These calculated values have been blurred a little, so none is exact.

Question: For B on the Si site complexed with Mg on the Si site in beta-silicon nitride, what is the E(0/2-) - E_VBM in approximate HSE06 hybrid DFT? Answer: about 1.6 eV.
For Ta on the Hf site complexed with Y on the Zr site in monoclinic HZO (HfZrO₄) (Pc, no. 7, ordered mixed crystal) (remark: some electrons of Ta_Hf–Y_Zr(-3) may be the host's own), the E(1-/3-) - E_VBM expected from approximate PBE0 is 5.33 eV.
Note that the approximate HSE06 hybrid DFT E(0/1-) - E_VBM for Mg on Al's site in rhombohedral LaAlO3 (R-3c) is about -0.15 eV.
Question: For Li on the Ga site complexed with Si on the Ga site in wurtzite gallium nitride, what is the E(1+/0) - E_VBM in approximate HSE06 hybrid DFT? Answer: about 0.00 eV.
Question: For a H interstitial defect complexed with a H interstitial defect in zinc-blende aluminum arsenide (remark: at or just beyond a band edge in HSE06), what is the E(0/2-) - E_VBM in approximate r2SCAN meta-GGA? Answer: 2.05 eV.
Method: approximate r2SCAN meta-GGA; property: E(2-/3-) - E_VBM; structure: Nb on the Zr site complexed with interstitial O in baddeleyite (zirconium dioxide) (remark: Nb_Zr–O_i(-3) is lower with its parts further apart; the host may rearrange around Nb_Zr–O_i(-3)); value: 3.4 eV.
The value we adopt for the approximate PBE0 E(2-/4-) - E_VBM of a Si-on-N antisite defect complexed with a Si-on-N antisite defect in β-silicon nitride (remark: Si_N–Si_N(-4) may not be converged; some electrons of Si_N–Si_N(-4) may be the host's own) is about 5.5 eV.
When La on the Hf site complexed with an O vacancy in monoclinic hafnia is treated with approximate r2SCAN meta-GGA, the E(1-/2-) - E_VBM is 4.5 eV.
The approximate PBE0 data give the E(3+/2+) - E_VBM for Al on Mg's site next to a vacancy of O in MgO (Fm-3m) as 2.36 eV.
The approximate r2SCAN meta-GGA prediction for the E(7+/5+) - E_VBM of Nb on the Hf site complexed with S on the O site in monoclinic hafnia (P2₁/c, no. 14) (remark: Nb_Hf–S_O(+7) may not be converged; a level of Nb_Hf–S_O may be missing) is about -0.18 eV.
